Output of a DFT surrogate for real and hypothetical materials (not simulated directly)

an ML model of a dielectric-dependent hybrid + spin-orbit coupling run on SrZrxTi1−xO3 (x = 0.5)/KTaO3, pseudomorphic on K0.5Ag0.5NbO3(001) (remark: this method failed a lab check) finished: valence band step from KTaO3 to SrZr0.5Ti0.5O3 = -0.01 eV
an ML model of a dielectric-dependent hybrid + spin-orbit coupling run on β-AlGaO3/β-(AlxIn1−x)2O3 (x = 0.75), pseudomorphic on β-Al1.25In0.25Ga0.5O3(001) (remark: this method failed a lab check) finished: valence band step from β-Al1.5In0.5O3 to β-AlGaO3 = 0.08 eV
an ML model of a dielectric-dependent hybrid + spin-orbit coupling run on β-Al0.25In0.5Ga1.25O3/β-Al0.75In0.25GaO3 on β-Ga2O3(001) (remark: this method failed a lab check) finished: valence band step from β-Al0.75In0.25GaO3 to β-Al0.25In0.5Ga1.25O3 = 0.22 eV
an ML model of a dielectric-dependent hybrid + spin-orbit coupling run on KNb0.5Sb0.5O3/PbZr0.25Ti0.75O3 on Sr0.5Pb0.5Hf0.5Sn0.5O3(001) (remark: this method failed a lab check) finished: valence band step from PbZr0.25Ti0.75O3 to KNb0.5Sb0.5O3 = -1.07 eV